Approximate values: calculated results with some random noise added.

Within approximate r²SCAN with HSE06 band edges, the hole barrier height for HfGe2 on diamond(001) (remark: this method failed its lab check) comes to about 1.62 eV.
[approximate r²SCAN with HSE06 band edges] The hole barrier height for HfB2 on top of Ga2AsSb(001) (remark: this method failed a lab check: a barrier's change between two contacts on one III–V crystal; this method failed a lab check: a barrier's change between two nitrides or other such compounds on Si or Ge) is about 0.60 eV.
The approximate r²SCAN+rVV10 with HSE06 band edges hole barrier height for the Pd(100)/ML Bi2Te3 contact (remark: the sheet didn't stay whole; this method failed a lab check: a barrier's change between two contacts, against spectra) is about 1.1 eV.
The approximate r²SCAN with HSE06 band edges number for the hole barrier height of Zr2Cu on top of AlGaN2(10-10) (remark: this method failed its lab check) is about 2.85 eV.
